Machine-learning estimates, not calculations

Ba₃SiO₅(001) covered by GdSb(100) by estimated r2SCAN+rVV10 (remark: this method failed a lab check: work of separation) -> ideal work of separation (W_sep) 0.8 J m-2
Cr₃C(010) covered by Ti₂InN(0001) by estimated r2SCAN+rVV10 -> ideal work of separation (W_sep) 6 J m-2